Estimates for ideal, clean interfaces

| Crystal | Functional | Remark | Result |
|---|---|---|---|
| Pm-3n Nb3Te(100) on F-43m AlP(110) | ML-predicted r2SCAN+rVV10 | this method failed a lab check: work of separation | work of interfacial separation 2.13 J/m2 |
| orthorhombic RuP<sub>2</sub>(101) covered by cubic NbO(100) | ML-predicted r2SCAN+rVV10 | this method failed a lab check: work of separation | work of interfacial separation 3.83 J/m2 |
| cubic MgPd(110) covered by bcc Cs(100) | ML-predicted r2SCAN+rVV10 | - | work of interfacial separation 0.68 J/m2 |
| tetragonal MnGa(001) covered by hcp Os(0001) | ML-predicted r2SCAN+rVV10 | - | work of interfacial separation 4.98 J/m2 |
| Pnma GdAlO3(100) on R-3 ZnPdF6(01-12) | ML-predicted r2SCAN+rVV10 | - | work of interfacial separation 3.22 J/m2 |
| tetragonal AgGaSe<sub>2</sub>(103) covered by tetragonal Cu<sub>2</sub>ZnSiTe<sub>4</sub>(103) | ML-predicted r2SCAN+rVV10 | - | work of interfacial separation 0.86 J/m2 |
| Mo(110) on SrVO3(110) (cubic perovskite structure) | ML-predicted r2SCAN+rVV10 | this method has passed no lab check, and failed one on pairs that react | work of separation (WoS) 2.33 J/m2 |
| monoclinic TaAs<sub>2</sub>(10-1) covered by hexagonal V<sub>2</sub>AlC(10-10) | ML-predicted r2SCAN+rVV10 | - | work of interfacial separation 1.38 J/m2 |